Machine-learning estimates, not calculations

crystal; symmetry; case; theory; remark; result
HfO2; Pca21; C on O's site next to Nb on Hf's site; surrogate HSE; shallow levels aren't counted; transition level below conduction band (+5/+3) 3.58 eV
rhombohedral LaAlO3; R-3c; vacancy of Al next to a vacancy of La; ML-HSE; shallow levels aren't counted; transition level below conduction band (-2/-3) 4.11 eV
hexagonal La2O3; P-3m1; P on La's site next to Zr on La's site; ML-estimated HSE; shallow levels aren't counted; transition level below conduction band (-2/-3) 0.56 eV